crystal; symmetry; case; theory; result
MgBa₂Cl₆; Pbcn; temperature: 300; ML-r2SCAN meta-GGA; directionally averaged lattice thermal conductivity κl at 300 K for a monoisotopic composition (Peierls–Boltzmann equation, r2SCAN) 0.71 W/(m·K)
MoZn₂Sn(010) surface; Cmcm; -; ML-r2SCAN meta-GGA; surface energy 1.04 J/m²